Rough figures, taken from calculations and perturbed at random

HfO2 (Pca21), C on O's site next to Zr on Hf's site | approximate HSE06 | E_b for (C(O)–Zr(Hf))• from C(O)• + Zr(Hf)× (positive means attraction): 0.21 eV